Within ML-HSE06, Sc2GeZn5 in Pnnm is found to have a predicted band gap Eg of 0.00 eV. IrSF in P3m1 was studied in ML-HSE06, where its predicted band gap Eg equals 2.48 eV. Sn2H5N3NaO4PS in P-1 was studied in ML-HSE06, where its predicted band gap Eg equals 4.00 eV. SnPb(ClO4)2 in C2/m was studied in ML-HSE06, where its predicted band gap Eg equals 5.15 eV. Hf2Ni6As2S4O19 in P1 was studied in ML-HSE06, where its predicted band gap Eg equals 3.62 eV. Within ML-HSE06, KCoHP3O10 in P2_1/m is found to have a predicted band gap Eg of 3.14 eV. Within ML-HSE06, La3BiO6 in P2_1/c is found to have a predicted band gap Eg of 3.90 eV. AuRhCl4 in C2/c was studied in ML-DD-RSH-CAM with spin-orbit coupling, where its predicted band gap Eg equals 3.53 eV. Within ML-HSE06, Cs2RbTaPo4 in F222 is found to have a predicted band gap Eg of 1.79 eV. Within ML-HSE06, cubic Ni3B7O13Cl is found to have a predicted band gap Eg of 4.78 eV. Sr4Sn5GeO16 in Cm was studied in ML-DD-RSH-CAM with spin-orbit coupling, where its predicted band gap Eg equals 5.45 eV. Within ML-HSE06, PbCoGeO4 in P6_3 is found to have a predicted band gap Eg of 3.94 eV. Sr2ScVO6 in P2_1/c was studied in ML-HSE06, where its predicted band gap Eg equals 2.95 eV. Ag2CdSiSe3S in Amm2 was studied in ML-HSE06, where its predicted band gap Eg equals 1.52 eV. Within ML-PBE0, Ca5Hg22O27 in Imm2 is found to have a predicted band gap Eg of 1.78 eV. Within ML-HSE06, Sn2GeSe6 in C2/c is found to have a predicted band gap Eg of 1.81 eV. Within ML-HSE06, MgSnSb2 in I-42d is found to have a predicted band gap Eg of 1.00 eV. Within ML-HSE06, V4Ni2P3 in Fmmm is found to have a predicted band gap Eg of 0.00 eV. CaSi(BO3)2 in R-3 was studied in ML-HSEsol, where its predicted band gap Eg equals 7.89 eV. Within ML-HSE06, RbNaTlGaF6 in F-43m is found to have a predicted band gap Eg of 6.33 eV. Within ML-GW (G₀W₀@r2SCAN), BiIn2TaO8 in Cmmm is found to have a predicted band gap Eg of 1.96 eV. Cd2AlPaO6 in P2_1/c was studied in ML-HSE06, where its predicted band gap Eg equals 4.09 eV. Within ML-HSE06, AlCrIO6 in P-31c is found to have a predicted band gap Eg of 2.39 eV. CsBaHf7Ge2N13 in P-1 was studied in ML-HSE06, where its predicted band gap Eg equals 3.10 eV. ScZn3 in I4/mmm was studied in ML-HSE06, where its predicted band gap Eg equals 0.00 eV. Within ML-HSE06, Er6Cd3Mo4Ru2Se20 in P-1 (remark: 4f levels left out) is found to have a predicted band gap Eg of 1.38 eV. Within ML-HSE06, Ca6Ta2Al4Mo3O22 in P-3m1 is found to have a predicted band gap Eg of 1.42 eV. Li7Ta2BiS4O6 in P-1 was studied in ML-DD-r2SCANH with spin-orbit coupling, where its predicted band gap Eg equals 3.59 eV. Within ML-HSE06, Ca2Ce2MgSc9Ru3O15 in P1 is found to have a predicted band gap Eg of 0.18 eV. Within ML-HSE06, K2NaSb3O9 in Pc is found to have a predicted band gap Eg of 3.22 eV. Within ML-HSE06, Sr2CaMoN4 in P-3 is found to have a predicted band gap Eg of 3.16 eV. Sr2Si3O8 in P21/c was studied in ML-HSE06, where its predicted band gap Eg equals 6.20 eV.